Estimated by a model fitted to DFT

tetragonal Ba$_{2}$Nb$_{5}$O$_{9}$(001) on hexagonal MoTe$_{2}$(0001) by surrogate r2SCAN+rVV10 (remark: this method failed a lab check: work of separation) => interface separation energy 0.8 J m⁻²
cubic PdAs$_{2}$(110) on orthorhombic BiInO$_{3}$(010) by surrogate r2SCAN+rVV10 (remark: this method failed a lab check: work of separation) => interface separation energy 1.1 J m⁻²
rhombohedral SmSI(0001) on orthorhombic Ag$_{3}$AsS$_{4}$(010) by surrogate r2SCAN+rVV10 => interface separation energy 0.2 J m⁻²
cubic Ti$_{3}$InN(100) on hexagonal Er(0001) by surrogate r2SCAN+rVV10 => interface separation energy 2.9 J m⁻²
cubic LiBr(100) on cubic NaBr(100) by surrogate r2SCAN+rVV10 => interface separation energy 0.2 J m⁻²
cubic Fe(110) on tetragonal CuInSe$_{2}$(101) by surrogate r2SCAN+rVV10 (remark: this method failed a lab check: work of separation) => interface separation energy 1.9 J m⁻²
P41212 Ti5Si4(001) on Fm-3m PbS(100) by surrogate r2SCAN+rVV10 (remark: this method failed a lab check: work of separation) => interface separation energy 1.9 J m⁻²
rhombohedral LaCuO$_{3}$(10$\bar{1}$4) on cubic Mg$_{2}$Ge(110) by surrogate r2SCAN+rVV10 (remark: this method failed a lab check: work of separation) => interface separation energy 2.6 J m⁻²
cubic NbIr$_{3}$(110) on cubic ZrIr$_{3}$(111) by surrogate r2SCAN+rVV10 => interface separation energy 4.9 J m⁻²
Al(001) on top of Al-terminated LiAlO$_{2}$(101) by surrogate r2SCAN+rVV10 (remark: this method failed a lab check: a work of adhesion's change between two substrates) => work of interfacial separation per unit area 1.3 J m⁻²
cubic PtAl(110) on hexagonal Hf(0001) by surrogate r2SCAN+rVV10 => interface separation energy 4.1 J m⁻²
hexagonal YCo$_{5}$(11$\bar{2}$1) on cubic Ir(111) by surrogate r2SCAN+rVV10 => interface separation energy 4.7 J m⁻²
cubic LuPd(100) on cubic Al(110) by surrogate r2SCAN+rVV10 => interface separation energy 2.9 J m⁻²
tetragonal Mo$_{2}$N(001) on tetragonal HgI$_{2}$(001) by surrogate r2SCAN+rVV10 (remark: this method failed a lab check: work of separation) => interface separation energy 1.7 J m⁻²
Pm-3m MgPd(100) on R-3m Ca2PI(10-14) by surrogate r2SCAN+rVV10 (remark: this method failed a lab check: work of separation) => interface separation energy 1.6 J m⁻²
Ir(111) on top of NbO(110) by surrogate r2SCAN+rVV10 (remark: this method has passed no lab check, and failed one on pairs that react) => work of interfacial separation per unit area 3.7 J m⁻²